Estimated by a model fitted to DFT

Crystal	Symmetry	System	Method	Remark	Result
corundum aluminum oxide	R-3c	vacancy-assisted diffusion of substitutional phosphorus on oxygen sites, 3+ charge state	surrogate r²SCAN	-	migration barrier 2.48 eV
monoclinic zirconium dioxide	-	nickel interstitial defect next to zirconium-site phosphorus	estimated HSE	shallow levels aren't counted	(+2/+3) defect level above the top of the valence band 2.1 eV